Approximate values from a learned model for possibly hypothetical materials (not simulated directly):

ML-r2SCAN+rVV10 run on ML Sb2Te3/ZrSiSe interface finished: rigid work of separation = 0.31 J/m2
ML-r2SCAN+rVV10 run on (010)-oriented orthorhombic Mg3Be3Ga2N6 surface (#47) finished: specific surface energy = 1.47 J/m2
ML-r2SCAN+rVV10 run on amorphous magnesium-germanium-tellurium-selenium (38 at.% Mg, 3 at.% Ge, 41 at.% Te and 18 at.% Se) (remark: a learned potential made the glass) finished: elastic modulus (E) = 33.3 GPa
ML-HSE06+SOC run on In0.875Al0.0625Ga0.0625P–In0.375Al0.5Ga0.125As0.5Sb0.5 heterointerface on a (001) InAs substrate (remark: this method failed a lab check) finished: valence-band edge of In0.875Al0.0625Ga0.0625P above that of In0.375Al0.5Ga0.125As0.5Sb0.5 = -0.38 eV
ML-r²SCAN run on (101)-oriented triclinic W26S53 surface (#1), from the bulk band edges finished: ionization energy = 5.27 eV
ML-r2SCAN+rVV10 run on amorphous Al28.1Zr9.9O62 (remark: a learned potential made the glass) finished: ΔE_f = -3.35 eV per atom
ML-r2SCAN+rVV10 with HSE06 band edges run on ML h-BN/1T-TaS2 interface (remark: this method failed a lab check) finished: n-type Schottky barrier height = 3.93 eV
ML-r²SCAN run on tetragonal TaIr2S (#139) finished: K_0 = 97 GPa
ML-r²SCAN run on film of ZrSi2 on CdSe(000-1) finished: interface energy E_int = -0.62 J/m2
ML-r²SCAN run on monoclinic Th5Ge5Si2 (#12) finished: ΔH_f = -0.73 eV per atom
ML-r²SCAN run on amorphous iron-silicon-boron (89 at.% Fe, 5 at.% Si and 6 at.% B) (remark: a learned potential made the glass) finished: ΔE_f = 0.06 eV per atom
ML-r2SCAN+rVV10 with HSE06 band edges run on ML GaTe/Bi(01-12) interface (remark: this method failed a lab check) finished: n-type Schottky barrier height = 0.59 eV
ML-r2SCAN+rVV10 run on Na2Hf2O5 (P2/c) finished: shear modulus μ = 48.2 GPa
ML-HSE06+SOC run on Al0.5Ga0.5As/Zn0.125Cd0.5625Mg0.3125Se on GaAs(110) (remark: this method failed a lab check) finished: valence-band edge of Al0.5Ga0.5As above that of Zn0.125Cd0.5625Mg0.3125Se = 0.72 eV
ML-r²SCAN run on (103)-oriented tetragonal MgZrPd2Bi2 surface (#122) finished: specific surface energy = 1.06 J/m2
ML-r²SCAN run on monoclinic KNaGeO3 (#12) finished: ΔH_f = -1.93 eV per atom
ML-r2SCAN+U+rVV10 run on trigonal CsBiCdCl6 (#149) finished: shear modulus μ = 5.9 GPa
ML-r²SCAN run on (010)-oriented monoclinic Na2Cu2TeO6 surface (#12), from the bulk band edges finished: ionization energy = 5.12 eV
ML-HSEsol run on orthorhombic Cs2Cd3S4 (#72) finished: ΔH_f = -1.01 eV per atom
ML-r2SCAN+rVV10 with HSE06 band edges run on YPtSb(110) [F-43m] with a BP(110) [F-43m] overlayer, lattice match 3 finished: valence-band edge of BP above that of YPtSb = -0.93 eV
ML-r2SCAN on a learned potential's paths run on CO2 (P42/mnm), O migration by the vacancy mechanism, path: the easiest finished: migration energy barrier = 0.50 eV
ML-r²SCAN run on cubic CsBaP (#216) finished: K_0 = 21.4 GPa
ML-r²SCAN run on monoclinic LaAlN2 (#11) finished: predicted bandgap = 1.70 eV
ML-r²SCAN run on triclinic LiPaS3 (#2) finished: optical permittivity ε_opt = 6.86
ML-r²SCAN run on Fe3Mg2 (Ibam), (010) surface finished: O adsorption energy (r2SCAN) = -1.80 eV
ML-r²SCAN run on tetragonal Fe2Ni5Al (#139) finished: electrical resistivity at 300 K = 6.8 μΩ cm
ML-r²SCAN run on (110)-oriented tetragonal Y2Ni4CuP3 surface (#115) finished: specific surface energy = 1.54 J/m2
ML-r²SCAN run on Rb2MgCd2Si2Se10 (C2/c), neutral Cd vacancy, Cd-rich finished: ΔE_f = 2.47 eV
ML-r²SCAN run on tetragonal K2Pd5AlSe2 (#139) finished: K_0 = 37.4 GPa
ML-r²SCAN run on monoclinic Pb4Ge2Hf5TiO18 (#10) finished: optical permittivity ε_opt = 5.13
an ML model of a learned potential run on amorphous Si70Al30 oxynitride with 22% N finished: density = 2.58 g/cm3
ML-RPBE run on YIr (P63/mmc), (0001) surface finished: ΔE_N (RPBE) = -0.59 eV